Learned estimates of DFT results:

When a (0001)-oriented surface of trigonal Au$_{8}$Ir$_{3}$Ni$_{2}$In$_{3}$ (space group P3m1, No. 156) is calculated with ML-r2SCAN, the work function is 4.9 eV.

When a Ni$_{2}$In$_{3}$/β-Ga$_{2}$O$_{3}$(100) Schottky contact is calculated with ML-r2SCAN with HSE06 band edges (remark: this method failed a lab check), the electron barrier is 0.4 eV.

When orthorhombic BiSr$_{3}$O$_{8}$Se$_{2}$Cl (space group Pnma, No. 62) (300 K) is calculated with ML-r2SCAN+rVV10, the isotopically pure lattice thermal conductivity is 1.1 W/(m K).

When monoclinic ZrSi$_{2}$N$_{4}$ (space group Cc, No. 9) is calculated with ML-HSE06, the estimated band gap is 3.6 eV.

We ran ML-r2SCAN on tetragonal Au$_{3}$TiSr$_{2}$Ge$_{4}$ (space group P$\bar{4}$m2, No. 115) and found that its estimated band gap is 0.0 eV.

When a dilute La solute in cubic Ag (space group Fm$\bar{3}$m, No. 225) is calculated with ML-r2SCAN, the heat of solution from its element is 0.0 eV.

When tetragonal Au$_{4}$Hf$_{5}$ (space group I4/mmm, No. 139) is calculated with ML-r2SCAN, the mean linear thermal expansion at 300 K is 10 ppm/K.

We ran ML-r2SCAN+rVV10 on Pnma Pt3Ge2(001) on Fm-3m CaO(100), fit 2 (remark: this method failed a lab check) and found that its work of separation is 1.0 J/m².

We ran ML-r2SCAN with HSE06 band edges on a Hf$_{2}$Pd/In$_{2}$AsP(110) Schottky contact (remark: this method failed a lab check) and found that its electron barrier is -0.1 eV.

We ran ML-r2SCAN+rVV10 on Pu2SbTe (space group R-3m) and found that its estimated band gap is 0.0 eV.

We ran ML-r2SCAN on cubic U4PdGa12 (space group #229) and found that its estimated band gap is 0.0 eV.

When Fm-3m MgS(100) on I-42d CuInS2(110) is calculated with ML-r2SCAN+rVV10 with HSE06 band edges, the valence offset (film less substrate) is -1.3 eV.

When monoclinic CdMoO2(PO4) (space group #14) is calculated with ML-r2SCAN+U, the bulk modulus is 106 GPa.

We ran ML-r2SCAN+rVV10 on monoclinic ordered Cs$_{0.5}$Na$_{0.5}$ZnBr$_{3}$ (space group C2/c, No. 15) and found that its mean electron mass is 0.4 electron masses.

When a (10$\bar{1}$3)-oriented surface of hexagonal V$_{4}$Al$_{8}$BaO$_{17}$ (space group P6$_{3}$/mmc, No. 194) is calculated with ML-r2SCAN+U+rVV10, the ionization potential is 3.6 eV.

We ran ML-r2SCAN on orthorhombic Ga$_{7}$Cu$_{5}$Ba (space group Imm2, No. 44) and found that its estimated band gap is 0.0 eV.